Estimated by a model fitted to DFT

crystal & space group & case & functional & result \\
\hline
polar orthorhombic HfO2 & - & Fe on Hf's site next to P on O's site & estimated HSE06 & neutral binding energy 2.74 eV \\
diamond cubic Si & Fd-3m & Ca on the Si sublattice and substitutional Au on the Si site side by side & ML-estimated HSE06 & charge-conserving binding energy for Au_Si(0) + Ca_Si(+1) → Au_Si–Ca_Si(+1) 1.96 eV \\
alpha-Al2O3 & R-3c & complex of substitutional F on the O sublattice and substitutional P on the Al sublattice & ML-estimated HSE06 & charge-conserving binding energy for F_O(-1) + P_Al(-4) → F_O–P_Al(-5) 3.1 eV \\
3C-SiC & - & Ag substituting for C paired with Sc at a C site & ML-estimated HSE06 & binding energy of the -2 complex 1.33 eV \\
wurtzite AlN & - & P_Al-Co_i complex & ML-predicted HSE06 & binding energy (positive if they attract) (Fermi level at mid-gap) -1.03 eV \\
α-quartz SiO2 & - & Sr_Si substitutional defect in the first coordination shell of substitutional P on the Si site & ML-predicted HSE06 & binding energy at E_F = the valence band's top -0.1 eV \\
HfZrO4 & Pc & La_Zr substitutional defect immediately neighbouring As at a site normally held by Hf, an ordered alloy & ML-predicted HSE06 & complex binding energy for total charge +1 0.61 eV \\
carbon (C) & #227 & substitutional Zr neighboring the vanadium interstitial & surrogate DFT-HSE06 & binding energy (positive if they attract) (Zr_C(0) + vanadium_i(-1) → Zr_C–vanadium_i(-1)) 2.11 eV \\
bulk hexagonal BN & - & Ge on B's site next to Zn on B's site & surrogate HSE06 & binding energy of the pair in charge state -2 -0.36 eV \\